ML-r2SCAN predicts that the ZrO2–crystalline Ti3Ru interface, with 4.5 O/nm² at the interface (remark: a learned potential made the glass) has a unrelaxed work of separation of 4.41 J/m². ML-r²SCAN with HSE06 band edges gives Cu3Se2 on β-Ga2O3(100) (remark: this method failed a lab check) an electron barrier of 1.03 eV. ML-r²SCAN+rVV10 gives glassy Si0.39Ti0.34Hf0.27O2 (remark: a learned potential made the glass) a Young's modulus of 92 GPa. ML-r²SCAN and r²SCAN+rVV10 predicts that trigonal Hf3Ni2S6 (space group P31m, no. 157) has a static dielectric constant of 22.5.